Estimates, from a fitted model

Columns: ML-estimated band gap [electronvolts]; ML-estimated mean atomic volume [Å³]
Cs4HgSe3.2Te0.8HO0.5 | 1.7 35.9
La1.6Pr0.4Ti3CuO10 | 2.4 11.72
trigonal NiLu2S4 [P-3m1] | 1.2 20.1
RbInW3O8 | 1.4 13.17
Al3InAs4 | 2.1 23.8
VNO | 1.3 11.26
O3PbPt0.32Ti0.68 | 2.5 12.95
Pb0.95Sn0.05Te | 0.25 33.1
AgCdAlS3 | 2.7 22.3
La2MnSe1.9S0.1O2 | 1.7 20.3
RbAlI0.2Br1.8O8 | 4.6 16.28
orthorhombic K4Ta2S11 [Pca21] | 2.5 26.0
N8I2Se11 | 2.0 23.5
Eu2ZnSi2S6O | 2.6 21.9
NaEuP | 0.8 25.8
TbYO3 [Cmcm] | 5.4 14.19
Sr3Sb2S7 | 2.1 25.9
cubic GeS8V3.85Zr0.15 [F-43m] | 0.34 17.65
SrGaAgS3 | 2.7 22.4
Na4Mg(SnSe3)2 | 2.0 25.4
CsB3P2S10 | 3.5 23.2
NaMn3RuO6 | 1.5 10.95
Li4Ca3Mo4O17 | 4.0 13.59
CdTe0.74S0.26 | 1.5 30.9
Li6PO5F | 7.7 9.49
CeTl2Te0.21P2S6.79 | 2.3 25.6
CrCsF5 | 2.6 17.40
monoclinic Nb2O5PbSe [Cm] | 1.9 15.12
CrSi3GeS7 | 1.9 22.0
B1.88Al0.12O3 | 6.7 9.56
KBe2B0.7Au0.3O3F2 | 4.3 12.52
AlP0.94Sb0.06 | 2.2 21.0